Machine-learned estimates follow: all values approximate what the named method would give, and none is a calculation or measurement. Some random noise has been added.

What does estimated HSE06 give for the defect binding energy (pair and separate parts all uncharged, positive means bound) of the nearest-neighbour pair of Cu occupying one Si site and one vanadium atom in an interstitial position in SiGe, ordered as zinc blende (the real alloy is random)? about 2.4 eV.
Estimated interfacial work of separation for Na(110) in contact with OsB2(110) (ruthenium diboride structure) across an interface containing 9.0e14 C atoms per square centimetre (remark: this method has passed no lab check, and failed one on pairs that react) (estimated r2SCAN+rVV10): about 1.2 J/m².
For a system consisting of a single N interstitial at the interface that SiGe(001) forms with VPd3 (relaxed from COD 2311010) (remark: an idealized interface), the estimated r2SCAN segregation energy (negative when the best interface site is more stable than a site inside the semiconductor) is -1.56 eV.
The estimated r2SCAN result for the interfacial segregation energy of one P atom in place of a host Si atom at the plane of contact between HfGe2 (C49) and Si(110) (remark: an idealized interface) is -1.2 eV.
The estimated HSE06 functional places the complex binding energy (sum of the two neutral formation energies minus that of the neutral pair) for the first-neighbour pair formed by substitutional B on the Sn site and a vacancy on the Sn sublattice in rutile SnO2 at 0.6 eV.
